These calculated values have been blurred a little, so none is exact

Calculations on the C_{O}–C_{O} pair in ferroelectric orthorhombic HfO2 with approximate HSE06 (remark: a level of C_O–C_O may be missing) yield a pairing energy (C_{O}^{-1} + C_{O}^{-1} → (C_{O}-C_{O})^{-2}, energy cost of separating the pair) of 3.18 eV.
Calculations on the Si_{Al}–Zr_{Al} pair in alpha-Al2O3 with approximate HSE06 yield a pairing energy (Si_{Al}^{-1} + Zr_{Al}^{-1} → (Si_{Al}-Zr_{Al})^{-2}, energy cost of separating the pair) of 1.81 eV.